## LaCrGeSc (space group P4/nmm)
ML-DFT-r2SCAN results
average sound velocity: 2.93 km/s

## yttrium cobalt boride (YCo₂B₂) (space group I4/mmm)
ML-DFT-r2SCAN results
average sound velocity: 4.68 km/s

## intermetallic RhIr₄Al₅ (space group P6̄2m)
ML-DFT-r2SCAN results
average sound velocity: 3.48 km/s

## Rh₄Pt₂Si₂B (space group I4/mmm)
ML-DFT-r2SCAN results
average sound velocity: 2.84 km/s

## intermetallic La₃Ni₂Zn₄ (space group C2/m)
ML-DFT-r2SCAN results
average sound velocity: 1.64 km/s

## intermetallic BaGa₃Pb₃Au₇ (space group P4̄2m)
ML-DFT-r2SCAN results
average sound velocity: 1.24 km/s

## intermetallic Fe₁₃Ga₃ (space group Pm3̄m)
ML-DFT-r2SCAN results
average sound velocity: 2.89 km/s

## CuTe₆Pd₁₄Pt₂ (space group Pmma)
ML-DFT-r2SCAN results
average sound velocity: 1.88 km/s